Estimated by a model fitted to DFT

Compound, Space group, System, Theory, Migration barrier [eV]
SiC, F-43m, "Ru migration by the vacancy mechanism, 3C, on C's site, paired with a vacancy of C, charge +2", ML-predicted DFT (r2SCAN), 5.91
HfZrO4, Pc, "Ca migration by the interstitial mechanism, ordered ferroelectric, charge +2", ML-DFT (r2SCAN), 2.1
tetragonal germanium dioxide, "P4_2/mnm, No. 136", "As_i diffusion, rutile, +5 charge state", surrogate DFT (r2SCAN), 1.18
silicon, -, "diffusion of silicon-site hafnium via silicon vacancies, -2 charge state", surrogate DFT (r2SCAN), 2.21
Y3Al5O12, Ia-3d, "N migration by the interstitial mechanism, garnet, charge -3", ML-DFT (r2SCAN), 1.48
zinc selenide, -, "diffusion of selenium-site carbon via selenium vacancies, neutral", ML-estimated DFT (r2SCAN), 1.95
monoclinic alumina, "C2/m, No. 12", "Ag_i diffusion, θ-phase, neutral", estimated hybrid DFT (HSE06), 0.18
magnesium oxide, -, "diffusion of magnesium-site manganese via magnesium vacancies, -2 charge state", estimated hybrid DFT (HSE06), 2.03
tetragonal zirconia, "P4_2/nmc, No. 137", "Mg_i diffusion, tetragonal, +2 charge state", ML-predicted hybrid DFT (HSE06), 2.09
rhombohedral lithium tantalate, "R3c, No. 161", "Hf_i diffusion, rhombohedral, +4 charge state", surrogate DFT (r2SCAN), 3.33
cubic indium oxide, "Ia-3, No. 206", "H_i diffusion, bixbyite, +1 charge state", ML-hybrid DFT (HSE06), 0.99
trigonal lanthanum oxide, "P-3m1, No. 164", "Ta_i diffusion, hexagonal, +1 charge state", surrogate DFT (r2SCAN), 1.44